# A fitted model's guesses for materials that may not exist

YSc$_2$Ga$_9$AgPd$_2$ (No. 156) / ML-DFT-r2SCAN / incompressibility: 98 GPa
Hf2Au12P7 (P-6) / ML-DFT-r2SCAN / incompressibility: 123 GPa
Li$_2$BaTe$_2$ (No. 139) / ML-DFT-r2SCAN / incompressibility: 30 GPa
Yb$_2$U$_4$Al$_6$Ga$_3$Ge$_3$ (No. 12) / ML-DFT-r2SCAN / incompressibility: 77 GPa
U$_2$Mn$_6$TeC (No. 221) / ML-DFT-r2SCAN / incompressibility: 81 GPa
BaSr2In9Ir (P-6m2) / ML-DFT-r2SCAN / incompressibility: 45 GPa
YWCrO$_6$ (No. 163) / ML-DFT-r2SCAN / incompressibility: 165 GPa
Mn3Fe4Co (I4/mmm) / ML-DFT-r2SCAN / incompressibility: 135 GPa
Ca2Rh4GaCo3 (P-4m2) / ML-DFT-r2SCAN / incompressibility: 128 GPa
CaGaSnAs3 (C2) / ML-r2SCAN+rVV10 / incompressibility: 47 GPa
KMoO$_2$ (No. 12) / ML-r2SCAN+U / incompressibility: 104 GPa
Cd$_8$Sr$_2$Ca (No. 12) / ML-DFT-r2SCAN / incompressibility: 38 GPa